Estimates from a network trained on simulations for possibly hypothetical materials:

Crystal & Space group & Functional & Δn (long-wavelength limit) \\
\hline
Na$_2$PdGa$_2$O$_6$ & No. 12 & ML-r²SCAN shifted to the HSE06 gap & 0.224 \\
NaGa(MoO$_4$)$_2$ & No. 12 & ML-r²SCAN shifted to the HSE06 gap & 0.057 \\
Cs$_2$HPS$_3$ & No. 62 & ML-r²SCAN shifted to the HSE06 gap & 0.065 \\
KLi2BiS4 & I-42m & ML-r²SCAN+rVV10 shifted to the HSE06 gap & 0.078 \\
C$_8$H$_{18}$Cu$_2$I$_2$N$_2$ & No. 14 & ML-r²SCAN+rVV10 shifted to the HSE06 gap & 0.054 \\
LaAgPoS & R-3m & ML-r²SCAN+rVV10 shifted to the HSE06 gap & 0.040 \\
SrSbO$_2$Br & No. 63 & ML-r²SCAN shifted to the HSE06 gap & 0.093 \\
CeCdPa2O8 & I-4m2 & ML-r²SCAN shifted to the HSE06 gap & 0.0096 \\
NaLiLuGe$_2$HS$_7$ & No. 15 & ML-r²SCAN+rVV10 shifted to the HSE06 gap & 0.096 \\
Na$_3$Ca$_2$TaSe$_6$ & No. 12 & ML-r²SCAN+rVV10 shifted to the HSE06 gap & 0.158 \\
Rb$_2$NaAgCl$_4$ & No. 63 & ML-r²SCAN+rVV10 shifted to the HSE06 gap & 0.0181 \\
Cs$_2$NaSbSe$_4$ & No. 121 & ML-r²SCAN+rVV10 shifted to the HSE06 gap & 0.035 \\